Predictions of a model fitted to DFT for possibly hypothetical materials (not calculations).

KLaTe2(10-14)/cubic SrZrO3(100) interface, coincidence cell 3; ML-r2SCAN+rVV10 with HSE06 band edges; valence band offset (KLaTe2 relative to SrZrO3) 2.6 eV
PbTe(110)/InS(010) interface; ML-r2SCAN+rVV10 with HSE06 band edges; valence band offset (PbTe relative to InS) 0.7 eV
InF3(01-12)/Bi2S3(100) interface; ML-r2SCAN+rVV10 with HSE06 band edges; valence band offset (InF3 relative to Bi2S3) -4.1 eV
InAs(110)/ZnSiN2(120) interface; ML-r2SCAN+rVV10 with HSE06 band edges; valence band offset (InAs relative to ZnSiN2) 1.7 eV
Ba2TiO4(001)/SnO2(100) interface; ML-r2SCAN+rVV10 with HSE06 band edges; valence band offset (Ba2TiO4 relative to SnO2) 1.6 eV
KDyS2(0001)/hexagonal Si3N4(0001) interface; ML-r2SCAN+rVV10 with HSE06 band edges (remark: 4f levels left out); valence band offset (KDyS2 relative to Si3N4) 1.1 eV
ZnSe(110)/cubic GeTe(100) interface; ML-r2SCAN+rVV10 with HSE06 band edges; valence band offset (ZnSe relative to GeTe) -1.5 eV
Cu2O(110)/MgCl2(0001) interface; ML-r2SCAN+rVV10 with HSE06 band edges; valence band offset (Cu2O relative to MgCl2) 4.9 eV
InGaN2(010) [wurtzite (10-10)]/K2S3(010) interface; ML-r2SCAN+rVV10 with HSE06 band edges; valence band offset (InGaN2 relative to K2S3) 0.2 eV
NaF(100)/InF3(0001) interface; ML-r2SCAN+rVV10 with HSE06 band edges; valence band offset (NaF relative to InF3) 1.6 eV
F-43m GaAs(110) on R-3c LaAlO3(0001); ML-r2SCAN+rVV10 with HSE06 band edges; valence band offset (GaAs relative to LaAlO3) 4.0 eV
Mg2Sn(111)/Ge(110) interface, coincidence cell 4; ML-r2SCAN+rVV10 with HSE06 band edges; valence band offset (Mg2Sn relative to Ge) -0.1 eV
PbSe(110)/SrCO3(101) interface; ML-r2SCAN+rVV10 with HSE06 band edges; valence band offset (PbSe relative to SrCO3) 2.8 eV
BaSe(100)/SrMg2Bi2(0001) interface; ML-r2SCAN+rVV10 with HSE06 band edges; valence band offset (BaSe relative to SrMg2Bi2) -2.4 eV
I-42d CdSnP2(110) on Pnma CaSnO3(001); ML-r2SCAN+rVV10 with HSE06 band edges; valence band offset (CdSnP2 relative to CaSnO3) 2.7 eV
CaGe2O5(100)/Sb2Te2Se(0001) interface; ML-r2SCAN+rVV10 with HSE06 band edges; valence band offset (CaGe2O5 relative to Sb2Te2Se) -3.7 eV